Estimates for ideal, clean interfaces

ML-predicted r2SCAN+rVV10 gives Cmcm Hf3AlN(001) on P63/mmc Nd(0001) an ideal work of separation of 2.44 J m⁻².